Machine-learning estimates, not calculations

## monoclinic HfO2, nearest-neighbour configuration of one Ta atom in place of a host Hf atom and a single Be interstitial
ML-estimated HSE06 results
binding energy for all-neutral constituents: 0.41 eV

## InGaZnO4 (P2/m), vacancy of Zn next to interstitial Cr, an ordered alloy
ML-estimated HSE06 results
reaction energy gain for v_Zn(0) + Cr_i(+3) → v_Zn–Cr_i(+3): 3.11 eV

## Si-I, S_Si substitutional defect in the first coordination shell of Na at an interstitial site
surrogate HSE06 results
remark: shallow levels aren't counted
transition level for +2/+1 relative to the VBM: 0.09 eV

## tetragonal SrTiO3, Be on Sr's site next to I on O's site
surrogate HSE06 results
remark: shallow levels aren't counted
+5/+3 transition level relative to the CBM (downward): 2.93 eV

## α-quartz SiO2, Li on Si's site next to N on O's site
surrogate HSE06 results
remark: shallow levels aren't counted
ε(0/-1) referenced to the valence band edge: 3.14 eV

## monoclinic ZrO2, single Cu interstitial and the Co_i defect side by side
ML-estimated HSE06 results
binding energy (attraction positive) for Co_i(+2) + Cu_i(+1) → Co_i–Cu_i(+3): -0.06 eV

## θ-Al2O3, substitutional C on the Al site with Ga occupying one Al site as its nearest neighbour
ML-HSE06 results
reaction energy gain for C_Al(-2) + Ga_Al(0) + 2 e⁻ → C_Al–Ga_Al(-4): 0.54 eV

## SnO (P4/nmm), +1 state of interstitial Ti, tetragonal
surrogate r2SCAN results
activation energy for migration: 1.11 eV

## HfZrO4 (Pc), one Sr atom in place of a host Hf atom with one Li atom in place of a host Zr atom as its nearest neighbour, an ordered alloy
estimated HSE06 results
charge-conserving binding energy for Li_Zr(-1) + Sr_Hf(-2) → Li_Zr–Sr_Hf(-3): 0.7 eV

## beta-Ga2O3, Ag on Ga's site next to Ge on Ga's site
ML-estimated HSE06 results
complex binding energy for total charge +1: 0.21 eV

## bixbyite Sc2O3, Hf-on-Sc substitution paired with substitutional S on the O site at nearest-neighbour distance
ML-HSE06 results
binding energy of the complex formed via Hf_Sc(+1) + S_O(+2) → Hf_Sc–S_O(+3): -0.55 eV

## β-Si3N4 (P63/m), single O atom replacing N immediately neighbouring Ba on the Si sublattice
surrogate HSE06 results
defect-pair binding energy for Ba_Si(-2) + O_N(-1) → Ba_Si–O_N(-3): 0.39 eV

## bulk 2H-MoS2, complex of a Co interstitial and an extra, interstitial K atom
surrogate HSE06 results
binding energy (positive if they attract) (Co_i(+1) + K_i(+1) → Co_i–K_i(+2)): -0.31 eV

## bixbyite Y2O3, complex of substitutional N on the O sublattice and an extra, interstitial Mn atom
ML-HSE06 results
defect-pair binding energy for N_O(-1) + Mn_i(+2) → N_O–Mn_i(+1): 1.53 eV

## A-type La2O3, I_O substitution paired with Mo replacing a La atom
ML-estimated HSE06 results
remark: shallow levels aren't counted
E(+2/+1) − E_VBM: 3.54 eV

## In0.5Ga0.5As, with In and Ga in alternate (001) planes (the real alloy is mostly random), extra Mn atom between lattice sites in the first coordination shell of the Ge-on-In substitution
estimated HSE06 results
association energy for Ge_In(+1) + Mn_i(+1) → Ge_In–Mn_i(+2): -0.18 eV

## wurtzite ZnO (P63mc), Li_Zn-Ta_Zn pair
surrogate HSE06 results
binding energy (positive if they attract) (Li_Zn(-1) + Ta_Zn(+3) → Li_Zn–Ta_Zn(+2)): 1.52 eV

## 4H-SiC, Si at a C site next to interstitial Na
ML-HSE06 results
binding energy (positive if they attract) (Fermi level at mid-gap): 0.27 eV

## germanium, vacancy-mediated K_Ge (V_Ge partner) [+1]
ML-predicted r2SCAN results
migration barrier: 1.99 eV

## zircon, ZrSiO4, Ge_Zr-Mg_Zr pair
ML-HSE06 results
energy lowering upon pairing, Ge_Zr(0) + Mg_Zr(+1) → Ge_Zr–Mg_Zr(+1): 0.45 eV

## wurtzite GaN, Ga monovacancy and one In atom in place of a host Ga atom on neighbouring sites
ML-predicted HSE06 results
complex binding energy for total charge 0: 0.11 eV

## bixbyite In2O3, substitutional tungsten on the indium sublattice beside tungsten at an indium site
ML-HSE06 results
remark: shallow levels aren't counted
+5/+4 level, VBM-referenced: 1.85 eV

## wurtzite AlN (P63mc), substitutional Hf on the Al site next to P on the Al sublattice
estimated HSE06 results
remark: shallow levels aren't counted
energy of the +1/-1 transition below the conduction band bottom: 1.2 eV

## anatase TiO2, complex of a C_O substitution and tantalum replacing a titanium atom
ML-estimated HSE06 results
remark: shallow levels aren't counted
thermodynamic charge transition level (+7/+5) from the valence band: 2.37 eV